These calculated values have been blurred a little, so none is exact.

Approximate HSE06 with spin–orbit coupling predicts the E_c(second layer) - E_c(first layer) for the InP/InP0.3125As0.6875 heterojunction on a (001) AlP0.3125Sb0.6875 substrate to be about -0.43 eV.
For Ca0.5Pb0.5SnO3/Ba0.5Sr0.5TiO3 on Ba0.5Sr0.5TiO3(001) (remark: this method failed a lab check: barrier for electrons), the approximate dielectric-dependent hybrid with spin–orbit coupling E_c(second layer) - E_c(first layer) is about -0.54 eV.
The approximate HSE06 with spin–orbit coupling value of the E_c(second layer) - E_c(first layer) for In0.1875Al0.8125N/Al0.0625Ga0.9375N on ZnO(0001) is -0.1 eV.
When the In0.3125Al0.625Ga0.0625P/In0.125Al0.6875Ga0.1875As heterojunction on a (001) GaAs substrate is treated with approximate HSE06 with spin–orbit coupling, the E_c(second layer) - E_c(first layer) is about 0.25 eV.
For a system consisting of the AlSb0.25P0.75/Ga0.875Al0.125As heterojunction on a (001) GaAs substrate, the approximate HSE06 with spin–orbit coupling E_c(second layer) - E_c(first layer) is about 0.27 eV.
The approximate HSE06 with spin–orbit coupling functional places the E_c(second layer) - E_c(first layer) for the Hg0.3125Mg0.6875S0.3125Se0.6875/Zn0.625Hg0.375Se heterojunction on a (001) InP substrate at -0.34 eV.
The approximate HSE06 with spin–orbit coupling E_c(second layer) - E_c(first layer) for the InP/MgSe0.375S0.625 heterojunction on a (110) InP substrate (remark: this method failed a lab check: barrier for electrons) is 0.7 eV.
With approximate HSE06 with spin–orbit coupling, the E_c(second layer) - E_c(first layer) for the AlN/Ga0.1875Al0.8125N heterojunction on a (0001) Al0.1875Ga0.8125N substrate is -0.3 eV.
The approximate HSE06 with spin–orbit coupling value of the E_c(second layer) - E_c(first layer) for the Ge0.625Si0.375/Ge heterojunction on a (001) Si0.25Ge0.75 substrate is about 0.2 eV.
In the approximate HSE06 with spin–orbit coupling description of the MgTe0.1875S0.8125/CdS heterojunction on a (001) Zn0.0625Mg0.9375Se substrate, the E_c(second layer) - E_c(first layer) is about -1.3 eV.
If you need the E_c(second layer) - E_c(first layer) for the Ge0.84375Si0.15625/Ge0.53125Si0.46875 heterojunction on a (001) Si0.5Ge0.5 substrate, approximate HSE06 with spin–orbit coupling gives -0.1 eV.
The approximate HSE06 with spin–orbit coupling E_c(second layer) - E_c(first layer) for the In0.625Al0.375As0.0625P0.9375/Zn0.875Mg0.125S0.0625Se0.9375 heterojunction on a (110) In0.1875Al0.8125As substrate (remark: this method failed a lab check: barrier for electrons) is about -0.22 eV.
What does approximate HSE06 with spin–orbit coupling give for the E_c(second layer) - E_c(first layer) of CdS/Zn0.6875Cd0.3125Se on Zn0.6875Cd0.3125Se(001)? 0.6 eV.
For reference, the approximate HSE06 with spin–orbit coupling E_c(second layer) - E_c(first layer) for the Ge/GaAs0.375P0.4375Sb0.1875 heterojunction on a (110) Ge substrate (remark: this method failed a lab check: barrier for electrons) is 0.2 eV.
Within approximate HSE06 with spin–orbit coupling, the E_c(second layer) - E_c(first layer) for the Zn0.875Hg0.125Te/ZnTe heterojunction on a (110) ZnTe substrate comes to about 0.1 eV.
